glassy Co86Cr3B11 (at.%)
functional: ML-DFT (r2SCAN)
remark: a learned potential made the glass
density (d): 8.56 g/cm³